Estimates, from a fitted model

In addition, the ML-estimated Debye θ of RbNaSe (P4/nmm, no. 129) is 197 kelvins.